Surrogate-model predictions

ML-r2SCAN+rVV10 gives a film of ZrO2(100) [P4_2/nmc] on SnWO4(010) [Pnna] a W_sep of 1.02 J m⁻².
ML-r2SCAN+rVV10 predicts that a film of ZnO(10-10) [P6_3mc] on LiTa3O8(010) [C2/c] has a W_sep of 1.92 J m⁻².
ML-r2SCAN+rVV10 predicts that P42/mnm IrO2(100) on Fd-3m LiGa(111) has a W_sep of 2.65 J m⁻².
ML-r2SCAN+rVV10 predicts that a film of Mo2N(100) [I4_1/amd] on V2AlC(0001) [P6_3/mmc] has a W_sep of 4.99 J m⁻².
ML-r2SCAN+rVV10 gives a film of Ni(110) [Fm-3m] on VNi3(101) [I4/mmm] a W_sep of 5.5 J m⁻².
ML-r2SCAN+rVV10 gives a film of YScO3(110) [Pnma] on ThO2(110) [Fm-3m] a W_sep of 1.36 J m⁻².
ML-r2SCAN+rVV10 gives a film of SrAg5(0001) [P6/mmm] on ScAl3(100) [Pm-3m] a W_sep of 2.25 J m⁻².
ML-r2SCAN+rVV10 gives a film of MgAu(110) [Pm-3m] on Re(10-10) [P6_3/mmc] a W_sep of 3.03 J m⁻².
ML-r2SCAN+rVV10 predicts that R-3m Bi(01-15) on P63/mmc Ti2InN(0001) has a W_sep of 2.39 J m⁻².
ML-r2SCAN+rVV10 gives a film of Nb3Sn(110) [Pm-3n] on Ta2AlC(0001) [P6_3/mmc] a W_sep of 4.64 J m⁻².
ML-r2SCAN+rVV10 gives a film of Zr2Se(010) [Pnnm] on Ir(111) [Fm-3m] a W_sep of 4.56 J m⁻².
ML-r2SCAN+rVV10 predicts that a film of Pt2Si(112) [I4/mmm] on Ba2MgWO6(110) [Fm-3m] (remark: this method failed a lab check: work of separation) has a W_sep of 1.34 J m⁻².
ML-r2SCAN+rVV10 gives a film of Ti5Si3(0001) [P6_3/mcm] on Ni3Si(111) [Pm-3m] a W_sep of 3.77 J m⁻².
ML-r2SCAN+rVV10 gives C2/m Ni3Sn4(100) on Fm-3m Pd(110) a W_sep of 3.67 J m⁻².
ML-r2SCAN+rVV10 predicts that a film of Nb(110) [Im-3m] on CaCN2(01-12) [R-3m] (remark: this method failed a lab check: work of separation) has a W_sep of 1.12 J m⁻².
ML-r2SCAN+rVV10 predicts that a film of Os(0001) on TaC(110) (remark: this method has passed no lab check, and failed one on pairs that react) has a W_sep of 5.16 J m⁻².
ML-r2SCAN+rVV10 predicts that a film of TiSb2(112) [I4/mcm] on TmIn3(111) [Pm-3m] has a W_sep of 1.65 J m⁻².
ML-r2SCAN+rVV10 gives a film of Au(111) [Fm-3m] on VTc(110) [Pm-3m] a W_sep of 3.51 J m⁻².
ML-r2SCAN+rVV10 gives R-3 BaSnF6(11-20) on R-3c Ba3W2O9(11-20) a W_sep of 0.36 J m⁻².
ML-r2SCAN+rVV10 predicts that a film of SrTe(100) [Fm-3m] on MgCN2(01-12) [R-3m] has a W_sep of 0.4 J m⁻².
ML-r2SCAN+rVV10 predicts that a film of Ru7B3(0001) [P6_3mc] on Mo2B(101) [I4/mcm] has a W_sep of 5.35 J m⁻².
ML-r2SCAN+rVV10 predicts that a film of MoN(10-11) [P6_3mc] on Cr2AlC(0001) [P6_3/mmc] has a W_sep of 4.5 J m⁻².
ML-r2SCAN+rVV10 predicts that a film of HoS(100) [Fm-3m] on K2S3(100) [Cmc2_1] (remark: this method failed a lab check: work of separation) has a W_sep of 0.72 J m⁻².
ML-r2SCAN+rVV10 predicts that a film of Cr2AlC(10-10) [P6_3/mmc] on Xe(100) [Fm-3m] (remark: this method failed a lab check: work of separation) has a W_sep of 0.2 J m⁻².